Approximate values from a learned model for known or invented materials:

Q: What does ML-HSE06 hybrid DFT give for SnRa₂O₄ (I4̄)?
A: The electronic dielectric constant is 3.68.

Task: estimate the ML-r2SCAN meta-GGA result for ScMg₇GeBO₁₂ (Fm3̄m).
Answer: r2SCAN high-frequency relative permittivity 3.11

Q: What does ML-B3LYP give for NbBiNa₂O₆ (P2₁/c)?
A: The electronic dielectric constant is 5.08.

Q: What does ML-r²SCAN+U and HSE06 give for CrRu(BO3)2 (R-3)?
A: The electronic dielectric constant is 4.71.

Task: estimate the ML-r2SCAN meta-GGA result for ZnAl2SeS3 (P1).
Answer: electronic dielectric constant 4.95

Task: estimate the ML-r²SCAN+U and HSE06 result for TbCrO4 (I4122).
Answer: electronic dielectric constant 4.10

Task: estimate the ML-HSE06 hybrid DFT result for AlPSe₃Te (P1).
Answer: electronic dielectric constant 6.48

Task: estimate the ML-HSE06 hybrid DFT result for BaNi3AsF11 (R-3m).
Answer: electronic dielectric constant 2.50

Q: What does ML-HSE06 hybrid DFT give for terbium orthotantalate (TbTaO₄) (P2/c)?
A: The electronic dielectric constant is 4.08.

Task: estimate the ML-HSE06 hybrid DFT result for SbP₂O₆F (C2/c).
Answer: electronic dielectric constant 2.74

Task: estimate the ML-r²SCANh result for HgZnSi₂P₄ (I4̄).
Answer: electronic dielectric constant 10.0

Task: estimate the ML-r2SCAN meta-GGA result for Pb₃Mo₂In₆K₈O₂₅ (Cmcm).
Answer: electronic dielectric constant 3.91

Q: What does ML-HSE06 hybrid DFT give for InSc₃O₆ (R3)?
A: The electronic dielectric constant is 4.01.

Task: estimate the ML-HSE06, on the structure from r²SCAN+rVV10 result for TiHfO₂S₂ (P2₁).
Answer: high-frequency dielectric constant (HSE06) 7.53

Q: What does ML-r2SCAN meta-GGA give for SnMgCaO₄ (Pnma)?
A: The electronic dielectric constant is 3.41.

Q: What does ML-HSE06 hybrid DFT give for NpMgPbO₆ (P3̄1c)?
A: The electronic dielectric constant is 4.78.

Q: What does ML-r²SCAN and r²SCAN+rVV10 give for Be₄Sb₇Te (P3̄)?
A: The electronic dielectric constant is 13.6.

Q: What does ML-r2SCAN meta-GGA give for Li₂CS₂ (I4/mmm)?
A: The electronic dielectric constant is 3.45.

Q: What does ML-HSE06 hybrid DFT give for cadmium pyroantimonate (Cd₂Sb₂O₇) (Fd3̄m)?
A: The electronic dielectric constant is 4.02.

Task: estimate the ML-r²SCAN+U and HSE06 result for Co₃Na₅F₁₄ (P2₁/c).
Answer: electronic dielectric constant 2.20

Task: estimate the ML-HSE06 hybrid DFT result for GaSrSbO₅ (C2/c).
Answer: electronic dielectric constant 3.37

Q: What does ML-r2SCAN meta-GGA give for Na2Co2GeO6 (C2/m)?
A: The r2SCAN high-frequency relative permittivity is 4.21.

Task: estimate the ML-r2SCAN meta-GGA result for Zn₂CaS₃ (Cc).
Answer: r2SCAN high-frequency relative permittivity 4.81

Q: What does ML-r2SCAN meta-GGA give for Y₂Ca₉O₁₂ (C2/m)?
A: The electronic dielectric constant is 3.53.

Q: What does ML-r2SCAN meta-GGA give for Hg₂AsO₃ (P3̄1m)?
A: The electronic dielectric constant is 5.94.

Task: estimate the ML-HSE06 hybrid DFT result for WCaSr₂S₆ (P2).
Answer: electronic dielectric constant 6.90

Task: estimate the ML-r2SCAN meta-GGA result for Ag₇TiNa₃F₁₄ (P2₁/c).
Answer: electronic dielectric constant 3.05

Task: estimate the ML-r2SCAN meta-GGA result for ZnAg₂SiTe₄ (I4̄).
Answer: r2SCAN high-frequency relative permittivity 9.1

Q: What does ML-HSE06 hybrid DFT give for Ca3TiBe16N14 (P-4m2)?
A: The electronic dielectric constant is 4.78.

Task: estimate the ML-HSE06 hybrid DFT result for rubidium tetrachloropalladate(II) (Rb₂PdCl₄) (P4/mmm).
Answer: electronic dielectric constant 2.57

Q: What does ML-r²SCAN and r²SCAN+rVV10 give for In₅AgSe₈ (C2)?
A: The electronic dielectric constant is 7.51.

Task: estimate the ML-HSE06 hybrid DFT result for Ba₁₁Si₃Se₁₉ (Pnma).
Answer: electronic dielectric constant 5.61